Learned estimates of DFT results for materials that may not exist (not calculations)

ordered MgTe₀.₂₅S₀.₇₅ in P3m1 | ML-G0W0 with spin-orbit coupling | estimated E_gap: 2.78 eV
Lu₃VO₇ in C2/m | ML-r²SCAN, without spin-orbit coupling, averaged at 300 K, over all directions | mean hole effective mass mh*: 2.49 m₀
AgTiRuO₆ in Cmmm, (010) facet | ML-r2SCAN | specific surface energy: 0.53 J/m2
La₂TbAl₁₅Rh₆ in R3m | ML-r2SCAN (remark: 4f levels left out) | estimated E_gap: 0.00 eV
Ca₂SrMoO₆ in R3m, (112̄0) facet | ML-r2SCAN | IP: 5.44 eV
Ta₃GaGe in Cmcm | ML-r2SCAN | K0: 203 GPa
cubic TiCoSb (110)/cubic BeS (100) interface | ML-r²SCAN+rVV10 (remark: this method failed a lab check) | work of interfacial separation: 1.22 J/m2
YTi₄Ge₂AsO₁₆ in P4/mmm | ML-r²SCAN+rVV10 | K0: 238 GPa
indium in iridium at 900 K | ML-r2SCAN | ΔG_seg (bulk → GB): -0.77 eV
Sb in R-3m, dilute Ga solute | ML-r²SCAN+rVV10 | heat of solution with respect to the pure elemental solute: 0.24 eV
La3MnAlS7 in P63 | ML-r2SCAN | modulus of rigidity (G): 31.1 GPa
Pmmn Ag3Sn(100) on Pa-3 RuS2(100) | ML-r²SCAN+rVV10 (remark: this method failed a lab check) | work of interfacial separation: 1.29 J/m2
Ca₂P₂Se₆ in P2₁/c, O dopant on a Se site (OSe), in the growth that favours it most | ML-r²SCAN with HSE06 band edges (remark: further charges may be stable) | formation energy with the Fermi level at midgap: 0.67 eV
Al₃Co₁₆Sn₂₁ in P6₃/mmc, (101̄0) facet | ML-r2SCAN | r²SCAN adsorption energy of N: -0.38 eV
Si₁₆H₂₀N₂O₈ in P1̄ | ML-r²SCAN+rVV10 | effective mass of holes: 3.13 m₀
Ca2ZnSn3Te6 in P-3m1, (01-14) surface | ML-r²SCAN+rVV10 | IP: 4.26 eV